# Neural-network predictions for known or invented materials (not calculations)

At the ML-r2SCAN level, InO in Pmmn shows a B/G of 2.51.

At the ML-r2SCAN level, Nb2In17 in R-3m shows a B/G of 2.56.